ML estimates for possibly hypothetical materials:

We ran ML-r²SCAN on orthorhombic intermetallic La4Ir3Ba [No. 25] and found that its Debye temperature is 144 K. We ran ML-r²SCAN on Mn8Sn2B3 [Pmmn] and found that its Debye temperature is 462 K.